# Machine-learning estimates for known or invented materials (not first-principles results)

| formula | symmetry | method | maximum piezoelectric energy-harvesting figure of merit (FOM) [GPa] |
|---|---|---|---|
| Sr11Ag6Sn5Te6Se16 | C2, No. 5 | ML-r²SCAN+rVV10 and r²SCAN | 0.4 |
| SrIn2Se2S2 | P2, No. 3 | ML-r²SCAN+rVV10 and r²SCAN | 0.9 |
| C9H10AgNO2 | P21, No. 4 | ML-r2SCAN | 0.4 |
| CuAlSnSe4 | I-4, No. 82 | ML-r2SCAN | 0.4 |